Estimates for ideal, clean interfaces

cubic VN(100) deposited on InSe(0001) (P6_3/mmc) by estimated r2SCAN+rVV10 (remark: this method failed a lab check: work of separation) → ideal work of separation 0.45 J m-2
P4/ncc Sr3SiO5(100) on Pmc21 AlInN2(110) [wurtzite (10-10)] by estimated r2SCAN+rVV10 → ideal work of separation 1.56 J m-2